Approximate values: calculated results with some random noise added.

For the trigonal CaZn$_2$As$_2$(0001)/cubic C(110) heterointerface, the conduction-band edge of CaZn$_2$As$_2$ above that of C expected from approximate r2SCAN+rVV10 with HSE06 band edges is -3.47 eV.
For the α-SeO$_2$(100)/orthorhombic Si$_2$N$_2$O(010) heterointerface, approximate r2SCAN+rVV10 with HSE06 band edges gives the conduction-band edge of SeO$_2$ above that of Si$_2$N$_2$O as about -2.64 eV.
If you need the conduction-band edge of Ba$_3$As$_{14}$ above that of SrY$_2$O$_4$ for the monoclinic Ba$_3$As$_{14}$(010)/CaFe2O4-type SrY$_2$O$_4$(001) heterointerface, approximate r2SCAN+rVV10 with HSE06 band edges gives -0.85 eV.
The entry for the trigonal SrMg$_2$Sb$_2$(0001)/tetragonal PbClF(001) heterointerface records the approximate r2SCAN+rVV10 with HSE06 band edges conduction-band edge of SrMg$_2$Sb$_2$ above that of PbClF as 0.47 eV.
The approximate r2SCAN+rVV10 with HSE06 band edges data give the conduction-band edge of RuSb$_2$ above that of Ba$_2$PdF$_6$ for the orthorhombic RuSb$_2$(010)/orthorhombic Ba$_2$PdF$_6$(100) heterointerface as -0.84 eV.
Within approximate r2SCAN+rVV10 with HSE06 band edges, the conduction-band edge of RbErS$_2$ above that of BaTiO$_3$ for the rhombohedral RbErS$_2$(10-14)/rhombohedral BaTiO$_3$(11-20) heterointerface (remark: 4f levels left out) comes to about 1.50 eV.
Within the approximate r2SCAN+rVV10 with HSE06 band edges approximation, the conduction-band edge of ZrCl$_2$ above that of TeO$_2$ for the rhombohedral ZrCl$_2$(0001)/tetragonal TeO$_2$(100) heterointerface takes the value -0.81 eV.
If you need the conduction-band edge of BaTiO$_3$ above that of CrSBr for the rhombohedral BaTiO$_3$(11-20)/orthorhombic CrSBr(001) heterointerface, approximate r2SCAN+rVV10 with HSE06 band edges gives 2.08 eV.
Estimated conduction-band edge of SrMg$_2$As$_2$ above that of FeF$_2$ for the trigonal SrMg$_2$As$_2$(10-11)/tetragonal FeF$_2$(101) heterointerface (approximate r2SCAN+rVV10 with HSE06 band edges): about -0.89 eV.
Method: approximate r2SCAN+rVV10 with HSE06 band edges; property: conduction-band edge of Cu$_2$HgSiTe$_4$ above that of Ga$_2$Te$_5$; structure: the tetragonal Cu$_2$HgSiTe$_4$(001)/tetragonal Ga$_2$Te$_5$(121) heterointerface; value: 0.5 eV.
The approximate r2SCAN+rVV10 with HSE06 band edges data give the conduction-band edge of ZnIn$_2$Te$_4$ above that of MgSiAs$_2$ for the defect chalcopyrite ZnIn$_2$Te$_4$(100)/tetragonal MgSiAs$_2$(101) heterointerface as -0.12 eV.
Approximate r2SCAN+rVV10 with HSE06 band edges conduction-band edge of MgTe above that of BP for the hexagonal MgTe(10-10)/cubic BP(110) heterointerface: about 1.15 eV.
The approximate r2SCAN+rVV10 with HSE06 band edges result for the conduction-band edge of LaCuOSe above that of In$_4$Se$_3$ of the tetragonal LaCuOSe(102)/orthorhombic In$_4$Se$_3$(010) heterointerface is 1.4 eV.
According to approximate r2SCAN+rVV10 with HSE06 band edges, the conduction-band edge of Mg$_2$Si above that of AlP for the β-Mg$_2$Si(111)/cubic AlP(110) heterointerface equals about -0.4 eV.
Our approximate r2SCAN+rVV10 with HSE06 band edges estimate of the conduction-band edge of GaAs above that of HfSiO$_4$ for the cubic GaAs(110)/zircon-type HfSiO$_4$(101) heterointerface is about -3.34 eV.
